formula, theory, remark, result
β-AlGaO3/β-AlIn0.5Ga0.5O3 on β-Ga2O3(001), an ML model of a dielectric-dependent hybrid + spin-orbit coupling, this method failed a lab check, hole barrier from the first layer into the second -0.17 eV
film of Sb (0001) on MgF2 (101), ML-r²SCAN+rVV10 with HSE06 band edges, -, electron barrier 3.37 eV